Surrogate-model predictions (not simulated directly).

BaMnIrB2 [I-4m2] by ML-r²SCAN -> bulk modulus 80 GPa
Ir(001) on HfGeO4(001) (scheelite structure) by ML-r²SCAN+rVV10 with HSE06 band edges -> electron barrier 2.46 eV
amorphous Si0.6Hf0.4O2 on InGaAs2 by ML-r²SCAN with hybrid band edges (remark: a learned potential made the glass; this method failed a lab check) -> electron barrier 3.94 eV
TiRhSi [F-43m], (111) surface by ML-BEEF-vdW, on RPBE's structures -> adsorption energy of H by BEEF-vdW -0.56 eV